Learned estimates of DFT results for real and hypothetical materials (not calculations)

[ML-r²SCAN+rVV10 with HSE06 band edges] antimony(0001)/indium tantalate (1̄11): electron barrier = 2.08 eV
[ML-r²SCAN+rVV10] a-BiPbTiTeOx (Bi:Pb:Ti:Te = 32:25:24:19) (remark: a learned potential made the glass): density = 6.97 g/cm³
[ML-HSE06] CdPt₄S₅ (space group I4̄m2): estimated band gap = 1.68 eV
[ML-r2SCAN] Ge5TeSe4 (space group R3m): hole mass = 0.252 m_e
[ML-r2SCAN] Zr₃In/6H-SiC(0001) metal-semiconductor junction: interface energy = 0.52 J/m²
[ML-r2SCAN] La₃PtSn₂ (space group Pnma): plasma frequency = 1.14 eV
[ML-r2SCAN] AuInSm(112̄1) surface (space group P6̄2m): adsorption energy of CO by r2SCAN = -1.18 eV
[ML-r²SCAN+rVV10] a-ZrPAlOx (Zr:P:Al = 84:11:5) (remark: a learned potential made the glass): density = 5.04 g/cm³